A fitted model's guesses for materials that may not exist (not simulated directly).

When C2/c Y2MoO6(110) covered by I4/mmm Ba2ZrO4(001) is calculated with ML-r²SCAN+rVV10 with HSE06 band edges, the valence-band edge of Ba2ZrO4 above that of Y2MoO6 is 0.64 eV.

When Zr5Sn6P5SeS [Cm, no. 8] is calculated with ML-r²SCAN, the modulus of rigidity (G) is 55 GPa.

When the TiSb2–4H-SiC(000-1) interface is calculated with ML-r²SCAN, the areal energy density of the interface is 1.73 J/m^2.

We ran ML-r²SCAN+rVV10 on the P42/mnm MoO2(101)/Fm-3m RbH(100) interface (remark: this method failed a lab check) and found that its work per unit area to separate the interface into two free surfaces is 0.91 J/m^2.

We ran ML-r²SCAN on Rb2KScF6 [Fm-3m, no. 225] (absolute temperature 300 K) and found that its isotopically pure lattice thermal conductivity is 0.91 W m⁻¹ K⁻¹.

We ran an ML model of a dielectric-dependent hybrid + SOC on the β-Al0.5In0.5GaO3/β-Al1.5Ga0.5O3 heterojunction, strained to β-In0.5Ga1.5O3 (−201) (remark: this method failed a lab check) and found that its valence-band edge of β-Al0.5In0.5GaO3 above that of β-Al1.5Ga0.5O3 is 0.58 eV.

When the (111) facet of Cs2InAlF6 [Fm-3m, no. 225] is calculated with ML-r²SCAN, the ionisation energy is 5.04 eV.

We ran ML-r²SCAN+rVV10 on amorphous Se54Ga17Nb9Te20 (remark: a learned potential made the glass) and found that its energy of formation is -0.40 eV/atom.

When P-3m1 HfTe2(0001) on I-42d AgGaTe2(101) is calculated with ML-r²SCAN+rVV10 (remark: this method failed a lab check), the work per unit area to separate the interface into two free surfaces is 0.17 J/m^2.

We ran ML-r²SCAN on CaHf(BO3)2 [R-3, no. 148] (remark: without LO-TO splitting) and found that its ω_max(Γ) is 1249 1/cm.

We ran ML-r²SCAN on MgPd6Cu2 [R3m, no. 160] and found that its formation energy is -0.21 eV/atom.

We ran ML-r²SCAN+rVV10 on a dilute La impurity in elemental antimony [R-3m, no. 166] and found that its solution energy referenced to the solute's elemental chemical potential is -1.26 eV.

We ran ML-r²SCAN+rVV10 on the (110) facet of C28H30O2N8Se8Cr4 [P-1, no. 2] and found that its ionisation energy is 4.99 eV.

When Y3Pt12Sb [P4/mmm] is calculated with ML-r²SCAN, the formation energy is -0.84 eV/atom.

When a film of Ti(0001) on M′-fergusonite-structured YTaO4(010) is calculated with ML-r²SCAN+rVV10 with HSE06 band edges, the n-type SBH is 1.20 eV.

When the Ca5Si3–c-BN(110) interface is calculated with ML-r²SCAN with HSE06 band edges (remark: this method failed a lab check), the n-type SBH is 2.14 eV.

We ran ML-DD-RSH-CAM on a Li substitutional on Zn in ZnCdTe2 [Pmn21, no. 31] (remark: further charges may be stable) and found that its transition level ε(0/-1) measured from the VBM is 0.03 eV.

We ran ML-r²SCAN on zircon-type tantalum orthoborate and found that its mh* is 1.80 m_e.

We ran ML-r²SCAN+rVV10 on the Im-3m V(110)/R-3m AgScO2(0001) interface (remark: this method failed a lab check) and found that its work per unit area to separate the interface into two free surfaces is 2.81 J/m^2.

When TaNbN2 [P3m1, no. 156] is calculated with ML-r²SCAN+rVV10, the formation energy is -1.36 eV/atom.

When amorphous Zn92Mg8 oxide is calculated with ML-r²SCAN (remark: a learned potential made the glass), the static dielectric constant is 11.7.

When Sn0.59Zn0.3In0.11O1.65 glass is calculated with ML-r²SCAN+rVV10 (remark: a learned potential made the glass), the energy of formation is -1.71 eV/atom.

We ran ML-r²SCAN+rVV10 on Cs3RbIn2Ag2Sb4 [P4mm, no. 99] and found that its formation energy is -0.45 eV/atom.

When CsAgTe [C2] is calculated with ML-r²SCANh, the static dielectric constant is 8.6.